Properties predicted by machine learning for real and hypothetical materials

junction between GaAs and Al0.75Ga0.25As0.9375P0.0625 on In0.1875Ga0.8125As(001) | ML-HSE06 with spin–orbit coupling (remark: this method failed a lab check) | valence band offset (GaAs relative to Al0.75Ga0.25As0.9375P0.0625) 0.45 eV
junction between In0.8125Ga0.1875As0.5P0.5 and Mg0.3125Cd0.6875Se on InP(001) | ML-HSE06 with spin–orbit coupling (remark: this method failed a lab check) | valence band offset (In0.8125Ga0.1875As0.5P0.5 relative to Cd0.6875Mg0.3125Se) 0.80 eV
junction between AlP0.375As0.625 and Ga0.4375Al0.5625As on AlAs0.5625P0.4375(001) | ML-HSE06 with spin–orbit coupling (remark: this method failed a lab check) | valence band offset (AlAs0.625P0.375 relative to Al0.5625Ga0.4375As) -0.49 eV
junction between GaSb0.4375As0.5625 and In0.375Ga0.625As0.25P0.75 on AlAs0.75Sb0.25(001) | ML-HSE06 with spin–orbit coupling (remark: this method failed a lab check) | valence band offset (GaAs0.5625Sb0.4375 relative to In0.375Ga0.625As0.25P0.75) 0.61 eV
junction between In0.25Ga0.75As0.6875Sb0.3125 and MgSe0.5625S0.4375 on InP(001) | ML-HSE06 with spin–orbit coupling (remark: this method failed a lab check) | valence band offset (In0.25Ga0.75As0.6875Sb0.3125 relative to MgS0.4375Se0.5625) 2.29 eV
MgSe/GaSb on Zn0.75Cd0.25Te(001) | ML-HSE06 with spin–orbit coupling (remark: this method failed a lab check) | valence band offset (MgSe relative to GaSb) -2.23 eV
GaAs0.5Sb0.5/Si0.75Ge0.25 on GaAs(110) | ML-HSE06 with spin–orbit coupling (remark: this method failed a lab check) | valence band offset (GaAs0.5Sb0.5 relative to Si0.75Ge0.25) 0.56 eV
junction between Si0.3125Ge0.65625Sn0.03125 and Ge on Si0.59Ge0.41(001) | ML-HSE06 with spin–orbit coupling (remark: this method failed a lab check) | valence band offset (Si0.3125Ge0.65625Sn0.03125 relative to Ge) -0.24 eV
junction between Ga0.1875In0.8125As and In0.4375Al0.5625As0.5625Sb0.4375 on GaSb(001) | ML-HSE06 with spin–orbit coupling (remark: this method failed a lab check) | valence band offset (In0.8125Ga0.1875As relative to In0.4375Al0.5625As0.5625Sb0.4375) -0.02 eV
junction between Ga0.5Al0.5As and AlP0.9375As0.0625 on GaAs(001) | ML-HSE06 with spin–orbit coupling (remark: this method failed a lab check) | valence band offset (Al0.5Ga0.5As relative to AlAs0.0625P0.9375) 0.60 eV
junction between GaSb0.5As0.5 and AlSb on InP(110) | ML-HSE06 with spin–orbit coupling (remark: this method failed a lab check) | valence band offset (GaAs0.5Sb0.5 relative to AlSb) -0.07 eV
junction between Ga0.5625In0.4375As and GaSb on In0.375Ga0.625As(001) | ML-HSE06 with spin–orbit coupling (remark: this method failed a lab check) | valence band offset (In0.4375Ga0.5625As relative to GaSb) -0.89 eV
junction between Ga0.6875In0.3125As and Zn0.5625Cd0.3125Mg0.125Se0.375Te0.625 on InP(001) | ML-HSE06 with spin–orbit coupling (remark: this method failed a lab check) | valence band offset (In0.3125Ga0.6875As relative to Zn0.5625Cd0.3125Mg0.125Se0.375Te0.625) 0.26 eV
junction between In0.4375Al0.1875Ga0.375As0.625P0.375 and Ga0.625In0.375As on Hg0.625Mg0.375Se(110) | ML-HSE06 with spin–orbit coupling (remark: this method failed a lab check) | valence band offset (In0.4375Al0.1875Ga0.375As0.625P0.375 relative to In0.375Ga0.625As) -0.21 eV
junction between GaAs and Mg0.625Cd0.375Se on GaSb(110) | ML-HSE06 with spin–orbit coupling (remark: this method failed a lab check) | valence band offset (GaAs relative to Cd0.375Mg0.625Se) 1.56 eV
junction between MgTe0.125S0.875 and In0.1875Al0.8125As0.125Sb0.875 on InP(001) | ML-HSE06 with spin–orbit coupling (remark: this method failed a lab check) | valence band offset (MgS0.875Te0.125 relative to In0.1875Al0.8125As0.125Sb0.875) -2.12 eV
junction between Ge0.875Si0.125 and GaSb0.6875P0.3125 on GaAs(110) | ML-HSE06 with spin–orbit coupling (remark: this method failed a lab check) | valence band offset (Si0.125Ge0.875 relative to GaP0.3125Sb0.6875) -0.23 eV
junction between CdS0.25Se0.4375Te0.3125 and InAs on InP(110) | ML-HSE06 with spin–orbit coupling (remark: this method failed a lab check) | valence band offset (CdS0.25Se0.4375Te0.3125 relative to InAs) -0.50 eV
Si0.125Ge0.875/Si0.15625Ge0.84375 on Si0.25Ge0.75(001) | ML-HSE06 with spin–orbit coupling (remark: this method failed a lab check) | valence band offset (Si0.125Ge0.875 relative to Si0.15625Ge0.84375) 0.03 eV
junction between Ga0.1875In0.8125As and Mg0.3125Cd0.6875S on GaAs(001) | ML-HSE06 with spin–orbit coupling (remark: this method failed a lab check) | valence band offset (In0.8125Ga0.1875As relative to Cd0.6875Mg0.3125S) 1.87 eV
InAs0.375P0.625/GaSb on GaAs0.3125Sb0.6875(001) | ML-HSE06 with spin–orbit coupling (remark: this method failed a lab check) | valence band offset (InAs0.375P0.625 relative to GaSb) -0.95 eV
junction between Ga0.6875In0.3125As and Ga0.0625Al0.9375As on GaAs(110) | ML-HSE06 with spin–orbit coupling (remark: this method failed a lab check) | valence band offset (In0.3125Ga0.6875As relative to Al0.9375Ga0.0625As) 0.70 eV
junction between AlP0.375As0.625 and In0.3125Al0.1875Ga0.5P on GaAs(001) | ML-HSE06 with spin–orbit coupling (remark: this method failed a lab check) | valence band offset (AlAs0.625P0.375 relative to In0.3125Al0.1875Ga0.5P) -0.16 eV
junction between Ge and Si0.78125Ge0.09375Sn0.125 on GaAs(001) | ML-HSE06 with spin–orbit coupling (remark: this method failed a lab check) | valence band offset (Ge relative to Si0.78125Ge0.09375Sn0.125) 0.41 eV
junction between InP0.0625As0.9375 and AlSb on InAs0.8125Sb0.1875(001) | ML-HSE06 with spin–orbit coupling (remark: this method failed a lab check) | valence band offset (InAs0.9375P0.0625 relative to AlSb) -0.13 eV
junction between InP and Ga0.75In0.25Sb on AlAs(001) | ML-HSE06 with spin–orbit coupling (remark: this method failed a lab check) | valence band offset (InP relative to In0.25Ga0.75Sb) -1.48 eV
junction between In0.875Ga0.125As0.3125P0.6875 and AlP on GaP(110) | ML-HSE06 with spin–orbit coupling (remark: this method failed a lab check) | valence band offset (In0.875Ga0.125As0.3125P0.6875 relative to AlP) 1.24 eV
junction between InP0.375As0.625 and GaSb0.5As0.5 on InP(001) | ML-HSE06 with spin–orbit coupling (remark: this method failed a lab check) | valence band offset (InAs0.625P0.375 relative to GaAs0.5Sb0.5) -0.42 eV
junction between Ga0.4375In0.5625As and Al0.6875In0.3125As on In0.77Ga0.23P(001) | ML-HSE06 with spin–orbit coupling (remark: this method failed a lab check) | valence band offset (In0.5625Ga0.4375As relative to In0.3125Al0.6875As) 0.43 eV
junction between In0.375Al0.0625Ga0.5625As0.25P0.75 and Al0.6875Ga0.3125As0.6875Sb0.3125 on GaAs(001) | ML-HSE06 with spin–orbit coupling (remark: this method failed a lab check) | valence band offset (In0.375Al0.0625Ga0.5625As0.25P0.75 relative to Al0.6875Ga0.3125As0.6875Sb0.3125) -0.53 eV
Mg0.375Zn0.625O/Al0.0625Ga0.9375N on ZnO(0001) | ML-HSE06 with spin–orbit coupling (remark: this method failed a lab check) | valence band offset (Mg0.375Zn0.625O relative to Al0.0625Ga0.9375N) -0.27 eV
In0.5625Ga0.4375As/Zn0.25Mg0.75Se0.75Te0.25 on InP(001) | ML-HSE06 with spin–orbit coupling (remark: this method failed a lab check) | valence band offset (In0.5625Ga0.4375As relative to Zn0.25Mg0.75Se0.75Te0.25) 1.00 eV